Learned estimates of DFT results for materials that may not exist:

crystalline Ti3TaC4/amorphous alumina interface | ML-r2SCAN (remark: a learned potential made the glass) | unrelaxed work of separation: 1.11 J/m²
CdHf/amorphous silica interface | ML-r2SCAN (remark: a learned potential made the glass) | unrelaxed work of separation: 0.56 J/m²
Sc3W on amorphous HfO2 | ML-r2SCAN (remark: a learned potential made the glass) | unrelaxed work of separation: 3.95 J/m²
crystalline molybdenum mononitride/amorphous hafnium oxide interface, with 4.5 O/nm² at the interface | ML-r2SCAN (remark: a learned potential made the glass) | unrelaxed work of separation: 3.73 J/m²
crystalline NbTaN2 on amorphous HfSiO4 with 7 O/nm² between them | ML-r2SCAN (remark: a learned potential made the glass) | unrelaxed work of separation: 2.83 J/m²
crystalline Sc3Zr/amorphous hafnium oxide interface, with 2 O/nm² at the interface | ML-r2SCAN (remark: a learned potential made the glass) | unrelaxed work of separation: 4.34 J/m²
Mo3Cr/amorphous silica interface | ML-r2SCAN (remark: a learned potential made the glass) | unrelaxed work of separation: 1.80 J/m²
largely disordered AuAg/amorphous hafnium silicate interface | ML-r2SCAN (remark: a learned potential made the glass) | unrelaxed work of separation: 0.37 J/m²
ZrAu/amorphous alumina interface | ML-r2SCAN (remark: a learned potential made the glass) | unrelaxed work of separation: 2.19 J/m²
crystalline Cr on amorphous HfSiO4 | ML-r2SCAN (remark: a learned potential made the glass) | unrelaxed work of separation: 2.23 J/m²
largely disordered BeZr/amorphous zirconia interface | ML-r2SCAN (remark: a learned potential made the glass) | unrelaxed work of separation: 4.33 J/m²
largely disordered ScAu/amorphous alumina interface, with 2 O/nm² at the interface | ML-r2SCAN (remark: a learned potential made the glass) | unrelaxed work of separation: 3.61 J/m²
crystalline La3V on amorphous ZrO2 with 4.5 O/nm² between them | ML-r2SCAN (remark: a learned potential made the glass) | unrelaxed work of separation: 4.10 J/m²
crystalline AlOs on amorphous HfO2 | ML-r2SCAN (remark: a learned potential made the glass) | unrelaxed work of separation: 2.73 J/m²
crystalline V3TiN4/amorphous zirconia interface | ML-r2SCAN (remark: a learned potential made the glass) | unrelaxed work of separation: 1.83 J/m²
Fe3Ir on amorphous ZrO2 with 7 O/nm² between them | ML-r2SCAN (remark: a learned potential made the glass) | unrelaxed work of separation: 2.57 J/m²